Surrogate-model predictions

| crystal | space group | system | functional | remark | result |
|---|---|---|---|---|---|
| 4H-SiC | P63mc | nearest-neighbor pair of interstitial fluorine and substitutional palladium on the carbon sublattice | surrogate HSE06 | - | complex binding energy for total charge 0 1.45 eV |
| α-Al2O3 | - | Fe on the Al sublattice as a nearest neighbour of a vacancy left by a missing Al atom | estimated HSE06 | - | pair binding energy for a Fermi level at the conduction band's bottom -1.53 eV |
| monoclinic HfO2 | - | P_Hf-K_i complex | ML-estimated HSE06 | - | energy lowering upon pairing, P_Hf(-3) + K_i(+1) → P_Hf–K_i(-2) 1.82 eV |
| tetragonal ZrO2 | - | Na(i) carrying total charge +1 | ML-r2SCAN | - | migration barrier 1.98 eV |
| α-quartz SiO2 | - | Lu on Si's site next to P on Si's site | estimated HSE06 | shallow levels aren't counted | ε(+1/0) − E_V 1.04 eV |